Machine-learning estimates, not calculations

compound; functional; ideal work of separation (W_sep) [J/m^2]
cubic BaTe (100)/cubic Sc2O3 (100) stack; surrogate r²SCAN+rVV10; 1
rutile IrO2 (110)/NaCl-type ThGe (100) stack; surrogate r²SCAN+rVV10; 3.5